{"formula": "amorphous La70Hf15Co15 oxide", "xc": "ML-r2SCAN", "remark": "a learned potential made the glass", "low-frequency dielectric constant": 24.1}
{"formula": "Ba4Ca2SmAgSn8O24", "sg": "Pm", "case": "temperature: 300", "xc": "ML-r2SCAN", "average LTC at 300 K excluding isotope scattering, from r2SCAN Boltzmann transport calculations [W m-1 K-1]": 2.37}
{"formula": "Y4GeN3", "sg": "P63/mmc", "xc": "ML-r2SCAN+rVV10", "modulus of rigidity (G) [GPa]": 96}
{"formula": "CaRaSi2O6", "sg": "C2/c", "case": "Ca_Ra + Ra_Ca antisite pair, charge: 0", "xc": "ML-r2SCAN", "antisite pair formation energy (nearby sites) [eV]": 0.87}
{"formula": "Al3Sc(111) on an orthorhombic perovskite-structured CaZrO3(001) substrate", "xc": "ML-r2SCAN+rVV10", "remark": "this method failed a lab check", "work of separation [J m-2]": 1.33}
{"formula": "melt-quenched amorphous La0.7Ta0.18Hf0.12Ox", "xc": "ML-r2SCAN with HSE06's shift", "remark": "a learned potential made the glass; this method failed a lab check", "predicted Tauc-plot optical bandgap [eV]": 5.11}
{"formula": "La4Zr3O12", "sg": "R-3", "xc": "ML-r2SCAN", "r2SCAN high-frequency relative permittivity": 4.59}
{"formula": "junction between β-Ga1.5Al0.5O3 and β-Al0.25In0.25Ga1.5O3 on a (−201) β-Al0.75In0.25GaO3 substrate", "xc": "an ML model of a dielectric-dependent hybrid with spin–orbit coupling", "remark": "this method failed a lab check", "VBM of β-Al0.5Ga1.5O3 relative to β-Al0.25In0.25Ga1.5O3 [eV]": -0.14}
{"formula": "Sn", "sg": "I41/amd", "case": "dilute Ag solute", "xc": "ML-r2SCAN", "solution enthalpy referenced to the pure solute element [eV]": 0.42}
{"formula": "Hf2NbTe2", "sg": "I4/mmm", "xc": "ML-PBEsol", "ρ(300 K) [μΩ·cm]": 30.5}
{"formula": "CsInCr2O8·2H2O", "sg": "C2/m", "xc": "ML-r2SCAN", "average electron effective mass [m₀]": 5.9}
{"formula": "melt-quenched amorphous Ti0.58Si0.34Sc0.08Ox", "xc": "ML-r2SCAN with HSE06's shift", "remark": "a learned potential made the glass; this method failed a lab check", "predicted Tauc-plot optical bandgap [eV]": 4.33}
{"formula": "amorphous Si0.9Al0.1N1.3/Ge heterojunction", "xc": "ML-r2SCAN with hybrid band edges", "remark": "a learned potential made the glass; this method failed a lab check", "conduction band offset (CBO, Si0.9Al0.1N1.3 relative to Ge) [eV]": 2.44}
{"formula": "MgTa2Si", "sg": "P42/n", "case": "(001) surface", "xc": "ML-r2SCAN", "work function Φ [eV]": 4.05}
{"formula": "Pb4Sn2CrAsO13 (1 0 0) surface", "sg": "C2", "xc": "ML-r2SCAN", "surface formation energy [J m-2]": 0.84}
{"formula": "WSi2(110)/Ba2CaWO6(001)", "xc": "ML-r2SCAN+rVV10", "remark": "this method failed a lab check", "work of separation [J m-2]": 1.47}